Machine-learning estimates, not calculations

At the ML-predicted r²SCAN+rVV10 level, the Ta2AlC(0001)/RbDyO2(10-11) interface (remark: this method failed a lab check: work of separation) shows an ideal work of separation (W_sep) of 0.7 J/m2.
According to ML-predicted r²SCAN+rVV10, the Tc(10-11)/Ba2ZnSb2(010) interface (remark: this method failed a lab check: work of separation) has an ideal work of separation (W_sep) of 1.71 J/m2.
At the ML-predicted r²SCAN+rVV10 level, the Ti3InN(111)/Nb5N6(0001) interface shows an ideal work of separation (W_sep) of 2.4 J/m2.
According to ML-predicted r²SCAN+rVV10, the CrSb(0001)/TmTl(110) interface has an ideal work of separation (W_sep) of 1.96 J/m2.
At the ML-predicted r²SCAN+rVV10 level, the Na2PtO2(010)/AgInO2(01-12) interface shows an ideal work of separation (W_sep) of 0.99 J/m2.
According to ML-predicted r²SCAN+rVV10, the Hf(10-11)/hexagonal ZnS(10-10) interface (remark: this method failed a lab check: work of separation) has an ideal work of separation (W_sep) of 2.02 J/m2.
At the ML-predicted r²SCAN+rVV10 level, Pd(001)/Pt-terminated delafossite-type PtCoO2(0001) (remark: this method has passed no lab check, and failed one on pairs that react) shows a separation work of 4.78 J/m2.
At the ML-predicted r²SCAN+rVV10 level, the LaSe(100)/PbTe(100) interface (remark: this method failed a lab check: work of separation) shows an ideal work of separation (W_sep) of 0.91 J/m2.